1. GaZnPt₂ [#139]: ML-r²SCAN ε_2 at 3 eV excluding the intraband (Drude) term 12
2. Cu₄Th₃ [#63]: ML-r²SCAN ε_2 at 3 eV excluding the intraband (Drude) term 9
3. Ni₄Zr₃Ge₄ [#71]: ML-r²SCAN ε_2 at 3 eV excluding the intraband (Drude) term 15
4. Os₈Cu₁₂Zr₃Hf [#63]: ML-r²SCAN ε_2 at 3 eV excluding the intraband (Drude) term 19
5. Mo₅Se₂S₂ [#12]: ML-r²SCAN ε_2 at 3 eV excluding the intraband (Drude) term 18
6. Ca₂C₃CuAs₄ [#115]: ML-r²SCAN ε_2 at 3 eV excluding the intraband (Drude) term 7.1
7. Rh₇HfSc₂P₃ [#119]: ML-r²SCAN ε_2 at 3 eV excluding the intraband (Drude) term 15
8. Au₁₉Al₆Zr₂ [#12]: ML-r²SCAN ε_2 at 3 eV excluding the intraband (Drude) term 12
9. Au₅Os₁₀Sc₄Y₆ [#72]: ML-r²SCAN ε_2 at 3 eV excluding the intraband (Drude) term 16
10. LuAl5Ga4Cu3Ni [R-3m]: ML-r²SCAN ε_2 at 3 eV excluding the intraband (Drude) term 21
11. Au₃Pd₂Ca [#191]: ML-r²SCAN ε_2 at 3 eV excluding the intraband (Drude) term 10
12. CuC₆ [#139]: ML-r²SCAN ε_2 at 3 eV excluding the intraband (Drude) term 2.3
13. Ba₅Y₃B₆As₄Pd₂₇Rh [#164]: ML-r²SCAN ε_2 at 3 eV excluding the intraband (Drude) term 11
14. CaTi₂InSnGeAu₂ [#216]: ML-r²SCAN ε_2 at 3 eV excluding the intraband (Drude) term 16
15. Au₂Cu₅Co₃Y₃Ca₄ [#123]: ML-r²SCAN ε_2 at 3 eV excluding the intraband (Drude) term 8
16. Y₄HN [#74]: ML-r²SCAN ε_2 at 3 eV excluding the intraband (Drude) term 6.3
17. V4Ir2Au3 [P-3m1]: ML-r²SCAN ε_2 at 3 eV excluding the intraband (Drude) term 20
18. AlPd₁₂Hf₃ [#123]: ML-r²SCAN ε_2 at 3 eV excluding the intraband (Drude) term 22
19. GaAl₆Mg₂ [#164]: ML-r²SCAN ε_2 at 3 eV excluding the intraband (Drude) term 10
20. Pt₅Ni₄ [#12]: ML-r²SCAN ε_2 at 3 eV excluding the intraband (Drude) term 12
21. AuPd₃Ca [#74]: ML-r²SCAN ε_2 at 3 eV excluding the intraband (Drude) term 11
22. SrLa5 [Cm]: ML-r²SCAN ε_2 at 3 eV excluding the intraband (Drude) term 6.7
23. Cu₆Pd₃Ca₂Sr [#166]: ML-r²SCAN ε_2 at 3 eV excluding the intraband (Drude) term 9
24. CuInZr₂ [#225]: ML-r²SCAN ε_2 at 3 eV excluding the intraband (Drude) term 14